Rough figures, taken from calculations and perturbed at random.

For reference, the approximate r²SCAN lowest calculated energy vs. the NN pair (charge 0, separation 5.45 Å) for a Cd–Si defect pair (Cd_Ga–Si_Ga) in gallium(III) phosphide is 0.15 eV.
Going by approximate r²SCAN, the lowest calculated energy vs. the NN pair (charge +3, separation 2.95 Å) for P on C's site next to S on C's site in C (Fd-3m) (remark: P_C–S_C(+3) may not be converged) should be -1.71 eV.
Based on approximate r²SCAN, the lowest calculated energy vs. the NN pair (charge -2, separation 4.48 Å) for a N–Sc defect pair (N_O–Sc_Hf) in ordered Hf0.5Zr0.5O2 (Pc, no. 7, modeled as an ordered alloy) is estimated at about -0.3 eV.
The predicted lowest calculated energy vs. the NN pair (charge +2, separation 3.64 Å) for a Ge–S defect pair (Ge_Al–S_N) in aluminium nitride, using approximate r²SCAN, is -0.39 eV.
The approximate r²SCAN prediction for the lowest calculated energy vs. the NN pair (charge -2, separation 4.16 Å) of a N–N defect pair (N_O–N_O) in zircon (ZrSiO4) is 0.06 eV.
Applied to a P–Re defect pair (P_S–Re_Mo) in 2H-molybdenum(IV) sulfide, approximate r²SCAN gives the lowest calculated energy vs. the NN pair (charge 0, separation 5.08 Å) as 0.16 eV.
Within approximate r²SCAN, the lowest calculated energy vs. the NN pair (charge -1, separation 5.08 Å) for O on S's site next to Ta on Mo's site in 2H-MoS2 (P63/mmc) comes to about 0.46 eV.
With exchange and correlation described by approximate r²SCAN, the lowest calculated energy vs. the NN pair (charge +1, separation 4.27 Å) for an Al–vacancy defect pair (Al_Ti–Vac_O) in anatase titania (I4_1/amd, no. 141) is 0.4 eV.
For a Mg–S defect pair (Mg_Ga–S_N) in gallium(III) nitride, the lowest calculated energy vs. the NN pair (charge 0, separation 3.74 Å) at the approximate r²SCAN level of theory is about 0.47 eV.
Within the approximate r²SCAN approximation, the lowest calculated energy vs. the NN pair (charge 0, separation 4.23 Å) for a N–Si defect pair (N_O–Si_Ga) in beta-gallia takes the value 0.08 eV.
Approximate r²SCAN | a Sn–vacancy defect pair (Sn_In–Vac_O) in bixbyite indium sesquioxide | lowest calculated energy vs. the NN pair (charge +3, separation 4.03 Å) | about -0.31 eV
Evaluating the lowest calculated energy vs. the NN pair (charge -1, separation 4.22 Å) for an Al–N defect pair (Al_Y–N_O) in cubic yttrium(III) oxide (Ia-3, no. 206) with approximate r²SCAN gives about 0.07 eV.
Q: What is the approximate r²SCAN lowest calculated energy vs. the NN pair (charge +4, separation 3.74 Å) for a Si–vacancy defect pair (Si_Ga–Vac_N) in gallium(III) nitride (remark: Si_Ga–v_N(+4) may not be converged)? A: about -0.4 eV.
The approximate r²SCAN data give the lowest calculated energy vs. the NN pair (charge 0, separation 2.95 Å) for a Si–Si defect pair (Si_C–Si_C) in carbon (Fd-3m, no. 227) as about -3.3 eV.
For a system consisting of a C–Sr defect pair (C_O–Sr_Hf) in monoclinic hafnium dioxide, the approximate r²SCAN lowest calculated energy vs. the NN pair (charge -4, separation 4.24 Å) is about -0.97 eV.
